{"formula": "ScPt3/InGaAs2(001)", "xc": "ML-r2SCAN", "energy per unit interface area [J m-2]": 0.67}
{"formula": "V3Rh/AlGaN2(000-1)", "xc": "ML-r2SCAN", "energy per unit interface area [J m-2]": 0.90}
{"formula": "TaIr3 on AlGaAs2(001)", "xc": "ML-r2SCAN", "energy per unit interface area [J m-2]": 1.25}
{"formula": "VGe2/AlN(0001)", "xc": "ML-r2SCAN", "energy per unit interface area [J m-2]": 2.21}
{"formula": "Dy/BAs(110)", "xc": "ML-r2SCAN", "energy per unit interface area [J m-2]": -2.61}
{"formula": "Zr on InP(001)", "xc": "ML-r2SCAN", "energy per unit interface area [J m-2]": -2.19}
{"formula": "ScRh3/InAs(100)", "xc": "ML-r2SCAN", "energy per unit interface area [J m-2]": 0.12}
{"formula": "TiSi/F-terminated diamond(110)", "xc": "ML-r2SCAN", "energy per unit interface area [J m-2]": -3.44}
{"formula": "NbCo2Ga/4H-SiC(000-1)", "xc": "ML-r2SCAN", "energy per unit interface area [J m-2]": 2.49}
{"formula": "TaPt2 on GaAs(001)", "xc": "ML-r2SCAN", "energy per unit interface area [J m-2]": 1.18}
{"formula": "ErH2 on c-BN(110)", "xc": "ML-r2SCAN", "energy per unit interface area [J m-2]": 2.80}
{"formula": "Ti3Pd5 on Si(001), with segregated C", "xc": "ML-r2SCAN", "energy per unit interface area [J m-2]": 0.29}
{"formula": "TaB2/H-terminated diamond(110)", "xc": "ML-r2SCAN", "energy per unit interface area [J m-2]": 1.31}
{"formula": "Mo3Ga/AlGaN2(000-1)", "xc": "ML-r2SCAN", "energy per unit interface area [J m-2]": 1.91}
{"formula": "Hf2Ga3/β-Ga2O3(001)", "xc": "ML-r2SCAN", "energy per unit interface area [J m-2]": -0.22}
{"formula": "RuB2 on Ga2AsP(001)", "xc": "ML-r2SCAN", "energy per unit interface area [J m-2]": 1.52}
{"formula": "Hf2Cu/AlSb(001)", "xc": "ML-r2SCAN", "energy per unit interface area [J m-2]": 0.46}
{"formula": "CoSn2/AlP(110)", "xc": "ML-r2SCAN", "energy per unit interface area [J m-2]": 0.96}
{"formula": "InBi/β-Ga2O3(100)", "xc": "ML-r2SCAN", "energy per unit interface area [J m-2]": 0.93}
{"formula": "Lu3Si5/H-terminated diamond(100)", "xc": "ML-r2SCAN", "energy per unit interface area [J m-2]": 1.55}
{"formula": "NiAs/AlGaN2(0001)", "xc": "ML-r2SCAN", "energy per unit interface area [J m-2]": 1.51}
{"formula": "Gd5Si3/AlGaN2(0001)", "xc": "ML-r2SCAN", "energy per unit interface area [J m-2]": 0.18}
{"formula": "α-FeSi2/3C-SiC(110)", "xc": "ML-r2SCAN", "energy per unit interface area [J m-2]": 2.38}
{"formula": "ZrGa2/CdS(0001)", "xc": "ML-r2SCAN", "energy per unit interface area [J m-2]": -0.16}
{"formula": "Nb3Sb/GaN(0001)", "xc": "ML-r2SCAN", "energy per unit interface area [J m-2]": 0.82}
{"formula": "SrVO3/Si(110), with segregated B", "xc": "ML-r2SCAN", "energy per unit interface area [J m-2]": -1.91}
{"formula": "YIn/InGaAs2(110)", "xc": "ML-r2SCAN", "energy per unit interface area [J m-2]": -0.83}
{"formula": "ReB2/InGaP2(001)", "xc": "ML-r2SCAN", "energy per unit interface area [J m-2]": 2.39}
{"formula": "ScCo/ZnSe(110)", "xc": "ML-r2SCAN", "energy per unit interface area [J m-2]": -0.36}
{"formula": "Y5Si3 on AlGaN2(0001)", "xc": "ML-r2SCAN", "energy per unit interface area [J m-2]": 0.23}
{"formula": "LaNi3/Si(100)", "xc": "ML-r2SCAN", "energy per unit interface area [J m-2]": -0.85}
{"formula": "NiSi2/O-terminated diamond(100)", "xc": "ML-r2SCAN", "energy per unit interface area [J m-2]": -2.25}